Properties predicted by machine learning for materials that may not exist.

ML-r²SCAN+rVV10 run on amorphous Al81Ti19 oxide (remark: a learned potential made the glass) finished: energy of formation from the elements = -3.2 eV atom⁻¹
an ML model of a learned potential run on amorphous As76Y24 oxide finished: density = 4.0 g/cm³
an ML model of a learned potential run on amorphous lanthanum silicon tantalum oxide (Si/(La+Si+Ta) = 0.35, Ta/(La+Si+Ta) = 0.06) finished: density = 5.3 g/cm³
ML-r²SCAN run on RaMnPF [P4/nmm] (remark: without LO-TO splitting) finished: highest phonon wavenumber at q = 0 (without LO–TO splitting) = 306 cm^-1
ML-r²SCAN run on PtIn2 on c-BN(001) finished: specific interfacial energy = 5.1 J m⁻²
ML-r²SCAN run on (La,Be)Ox-inserted amorphous SiO2/HfO2 (inserted cations: 75% La, 25% Be) (remark: a learned potential made the glass; this method failed a lab check; the HfO2 is largely crystalline) finished: shift in threshold voltage = -0.51 V
ML-HSE06 + spin-orbit coupling run on InxAl1−xAs (x = 0.8125)/InxAl1−xAs (x = 0.0625) interface, coherently strained to (001)-oriented GaAs (remark: this method failed a lab check) finished: barrier height for holes going from In0.8125Al0.1875As to In0.0625Al0.9375As = 0.7 eV
ML-HSE06 run on BaAgScSeS2 [Cmcm], (100)-oriented surface, from the bulk band edges finished: VBM depth below vacuum = 4.6 eV